Machine-learning estimates, not calculations

Formula	Theory	Remark	Result
P-3m1 HfTe2(0001)/P4/mmm CuAu(110)	ML-r2SCAN+rVV10	-	work of separation per unit area 0.9 J m-2
R3m NiS(02-21) on R3m BaTiO3(11-20)	ML-r2SCAN+rVV10	this method failed a lab check: work of separation	work of separation per unit area 0.87 J m-2
P6_3/mmc Er(10-10)/P-62m Pd2Si(10-10)	ML-r2SCAN+rVV10	-	work of separation per unit area 3.61 J m-2
P6_222 NbGe2(10-11)/Fm-3m TiC(100)	ML-r2SCAN+rVV10	-	work of separation per unit area 2.05 J m-2
P6_3/mmc Cr2AlC(0001)/R-3c LaCuO3(01-12)	ML-r2SCAN+rVV10	-	work of separation per unit area 7.75 J m-2
Pm-3n W(111)/P-6m2 WN(0001)	ML-r2SCAN+rVV10	-	work of separation per unit area 6.72 J m-2
Fd-3m YRh2(100) on Im-3m Na(100)	ML-r2SCAN+rVV10	-	work of separation per unit area 1.37 J m-2
Cr(110) bonded to Sr-terminated SrHfO3(010)	ML-r2SCAN+rVV10	this method failed a lab check: a work of adhesion's change between two substrates	interface separation energy 1.38 J m-2
Pb(001) bonded to CeO2(111)	ML-r2SCAN+rVV10	this method failed a lab check: a work of adhesion's change between two substrates	interface separation energy 0.68 J m-2
Pm-3m NbO(110)/Fddd Ag2SeO4(011)	ML-r2SCAN+rVV10	this method failed a lab check: work of separation	work of separation per unit area 1.97 J m-2
Im-3m Ra(100)/R-3c NdAlO3(10-14)	ML-r2SCAN+rVV10	this method failed a lab check: work of separation	work of separation per unit area 0.93 J m-2
Fd-3m Ti2C(111)/P2_13 CoSi(111)	ML-r2SCAN+rVV10	-	work of separation per unit area 5.14 J m-2
Fm-3m ScB12(111) on P21 Te2O5(001)	ML-r2SCAN+rVV10	this method failed a lab check: work of separation	work of separation per unit area 3.19 J m-2
Fd-3m TiW(100) [bcc (100)]/Im-3m Ir3Ge7(110)	ML-r2SCAN+rVV10	-	work of separation per unit area 3.81 J m-2
P213 CoSi(110) on Fm-3m CsF(100)	ML-r2SCAN+rVV10	this method failed a lab check: work of separation	work of separation per unit area 0.61 J m-2
P3_121 IrGe4(10-11)/Cmcm CaTi2O4(001)	ML-r2SCAN+rVV10	-	work of separation per unit area 1.64 J m-2
Im-3m Ta(111)/P6_3/mmc Tc(10-10)	ML-r2SCAN+rVV10	-	work of separation per unit area 5.2 J m-2
P6/mmm HfB2(11-20) on Fm-3m Al(100)	ML-r2SCAN+rVV10	-	work of separation per unit area 3.31 J m-2
Fm-3m LiBr(110) on P-3m1 BaMg2P2(0001)	ML-r2SCAN+rVV10	-	work of separation per unit area 0.45 J m-2
Pm-3n Mo3Ge(100)/I4_1/amd Zr9S2(001)	ML-r2SCAN+rVV10	-	work of separation per unit area 4.47 J m-2
P-6m2 NbN(10-10) on P-3m1 Ti2O(10-10)	ML-r2SCAN+rVV10	-	work of separation per unit area 4.55 J m-2
Al3Sc(111) bonded to HfSiO4(100)	ML-r2SCAN+rVV10	this method failed a lab check: a work of adhesion's change between two substrates	interface separation energy 0.98 J m-2
Pm-3m LaPb3(110) on Pmmn TaNi3(001)	ML-r2SCAN+rVV10	-	work of separation per unit area 2.54 J m-2
Fm-3m Co2MnAl(110) on F-43m ScPdSb(110)	ML-r2SCAN+rVV10	this method failed a lab check: work of separation	work of separation per unit area 2.67 J m-2